| formula | space group | case | functional | result |
|---|---|---|---|---|
| FrIrPtSiAs | Imm2, no. 44 | (001) face | an ML model of the study of adsorption in HSE06+D4 (starting from r2SCAN's structures) | adsorption energy of C by HSE06+D4 4.56 eV |
| Hf3TaMn8 | P1, no. 1 | (01-1) face | ML-r²SCAN | adsorption energy of H by r2SCAN -1.03 eV |